Surrogate-model predictions

Formula  Functional  Remark  Result
SnO(001) [P4/nmm] on Sc<sub>2</sub>Si<sub>2</sub>O<sub>7</sub>(110) [C2/m]  ML-estimated r²SCAN+rVV10  -  work of separation (WoS) 0.37 J m-2
Zr<sub>5</sub>Si<sub>3</sub>(0001) [P6<sub>3</sub>/mcm] on NiGe(101) [Pnma]  ML-estimated r²SCAN+rVV10  -  work of separation (WoS) 3.86 J m-2
Zr<sub>2</sub>Ni(101) [I4/mcm] on Sr<sub>2</sub>Ru<sub>3</sub>O<sub>10</sub>(100) [C2/m]  ML-estimated r²SCAN+rVV10  -  work of separation (WoS) 4.49 J m-2
La(001) on SiO2(0001) (quartz structure)  ML-estimated r²SCAN+rVV10  this method failed a lab check: a work of adhesion's change between two substrates  interfacial cleavage energy 0.31 J m-2
ScPd<sub>3</sub>(100) [Pm-3m] on Sn(110) [I4<sub>1</sub>/amd]  ML-estimated r²SCAN+rVV10  -  work of separation (WoS) 2.92 J m-2
Hf<sub>5</sub>Si<sub>3</sub>(10-10) [P6<sub>3</sub>/mcm] on CuCl(110) [F-43m]  ML-estimated r²SCAN+rVV10  this method failed a lab check: work of separation  work of separation (WoS) 2.55 J m-2
Zr(10-11) [P6<sub>3</sub>/mmc] on Lu(10-10) [P6<sub>3</sub>/mmc]  ML-estimated r²SCAN+rVV10  -  work of separation (WoS) 3.07 J m-2
NaO(0001) [P-62m] on 6H SiC(0001)A  ML-estimated r²SCAN+rVV10  -  work of separation (WoS) 2.02 J m-2
Im-3m Li(110) on P4/mmm MnPd(101)  ML-estimated r²SCAN+rVV10  -  work of separation (WoS) 2.35 J m-2
Ti(0001) in contact with TiO<sub>2</sub>(100) (rutile type)  ML-estimated r²SCAN+rVV10  this method failed a lab check: a work of adhesion's change between two substrates  interfacial cleavage energy 3.29 J m-2
PdSi(111) [Pnma] on HfN(100) [Fm-3m]  ML-estimated r²SCAN+rVV10  -  work of separation (WoS) 2.2 J m-2
Cu<sub>3</sub>Al(100) [Pmmn] on InNbO<sub>4</sub>(110) [P2/c]  ML-estimated r²SCAN+rVV10  this method failed a lab check: work of separation  work of separation (WoS) 1.38 J m-2
C(110) [Fd-3m] on KLaO<sub>2</sub>(10-14) [R-3m]  ML-estimated r²SCAN+rVV10  -  work of separation (WoS) 0.58 J m-2
Ga<sub>2</sub>AsP(100) [P-4m2] [zincblende (110)] on LaScO<sub>3</sub>(100) [Pnma]  ML-estimated r²SCAN+rVV10  -  work of separation (WoS) 1.43 J m-2
TaSb<sub>2</sub>(001) [C2/m] on MgTiO<sub>3</sub>(01-12) [R-3]  ML-estimated r²SCAN+rVV10  this method failed a lab check: work of separation  work of separation (WoS) 2.36 J m-2
I4/mcm CuAl2(110) on Pm-3m SmRh(110)  ML-estimated r²SCAN+rVV10  -  work of separation (WoS) 2.79 J m-2